Estimates, from a fitted model

For each compound: ML-estimated bandgap [electron volts]; ML-estimated bulk modulus [gigapascals]; ML-estimated Debye θ [K]; ML-estimated volume per atom [Å³/atom]; ML-estimated thermal conductivity [W/(m K)]
PS6 = 2.7 10 196 25.6 2.25
Rb₃Sc₂Ti₄Ag₃O₁₄ = 3.0 110 378 13.74 1.18
Cu₂Sn₀.₁Si₀.₉S₃ = 2.1 90 344 18.06 1.51
P-6m2 WSe1.72Te0.28 = 1.5 50 224 21.2 16.2
zinc cadmium sulfide Zn₀.₂₇Cd₀.₇₃S = 2.6 64 242 23.6 5.7
Al₂As(PO₄)₃ = 6.2 46 501 12.55 2.84
BaHg2O2Cl2 = 3.0 45 156 21.9 0.82
Ca₀.₃Mg₀.₇SO₄ = 8.1 57 515 12.12 2.99
orthorhombic potassium nickel vanadium oxide KNi₄V₃O₁₂ (Pnnm) = 2.1 110 509 11.74 3.71
Sr₀.₂Ba₁.₈Dy₂Mn₄O₁₁.₀₈ = 1.4 140 433 12.37 2.72
K₂W₂Se₂O₁₁ = 3.8 39 266 15.44 1.56
lutetium cerium aluminum oxide Lu₀.₉₉Ce₀.₀₁AlO₃ = 7.9 220 583 9.97 6.7
Cs2NaIn0.9Sb0.1Cl6 = 4.0 22 194 29.6 0.69
CsTiI₀.₆Br₂.₄ = 1.8 15 131 33.7 0.59
Ce8Sb1.9Bi0.1S15 = 1.9 61 272 24.7 0.91
Cr0.6La0.4CuS2 = 1.2 78 305 17.96 0.97
TlS₁.₈Se₀.₂ = 1.7 23 153 26.1 0.53
Pb₀.₉₈Ge₀.₀₂Se = 0.23 52 165 28.6 1.57
ZnSi₀.₈Ge₀.₂P₂ = 2.0 90 454 19.22 15.9
SiPSe = 1.9 21 226 23.4 5.2
YRhSb₂O₈ = 2.3 160 478 11.84 3.53
mercury gallium oxide HgGa₂O₄ = 3.0 160 327 11.86 4.25
rubidium terbium chloride Rb₃TbCl₆ = 6.4 16 163 34.9 0.86
Cs0.05K1.95Se = 1.9 19 191 38.0 2.48
Ag₆PSe₅Br = 1.5 41 147 23.2 0.225
calcium zinc beryllium nitride Ca₂Zn₀.₅Be₀.₅N₂ = 2.0 90 467 15.29 3.31
Cs₃AsMo₃S₁₃ = 1.9 15 170 28.0 1.06
Tl₃SbTe₃ = 0.71 18 101 33.4 0.343
potassium europium iodide K₂EuI₄ = 3.0 14 124 44.7 0.83
Cu₀.₅₅In₀.₃₄Ge₀.₆₆S₂ = 1.9 45 272 21.0 1.49
aluminum gallium sulfide Al₁.₈₈Ga₀.₁₂S₃ = 3.7 90 467 18.01 2.35
cesium sodium beryllium oxide CsNa₅Be₈O₁₁ = 5.3 70 539 11.43 2.57